Estimated by a model fitted to DFT

{"compound": "ordered Hf0.5Zr0.5O2", "space_group": "Pc, #7", "system": "Y–Re defect pair (Y_Hf–Re_Hf), an ordered alloy", "method": "ML-HSE06", "remark": "shallow levels aren't counted", "(4-/5-) thermodynamic transition level above the valence band edge [eV]": 5.5}
{"compound": "quartz (silicon(IV) oxide)", "space_group": "P3221, #154", "system": "vacancy–I defect pair (V_O–I_O)", "method": "ML-predicted HSE06", "binding energy Eb for neutral defects (positive means attraction) [eV]": 1.31}
{"compound": "rhombohedral lanthanum aluminium oxide", "space_group": "R-3c, #167", "system": "F–Mg defect pair (F_i–Mg_Al)", "method": "ML-HSE06", "remark": "shallow levels aren't counted", "(0/-) thermodynamic transition level above the valence band edge [eV]": 0.91}
{"compound": "h-boron nitride", "space_group": "P63/mmc, #194", "system": "F–Cl defect pair (F_i–Cl_i)", "method": "estimated HSE06", "binding energy Eb for Fermi level at the valence band maximum (positive means attraction) [eV]": -0.07}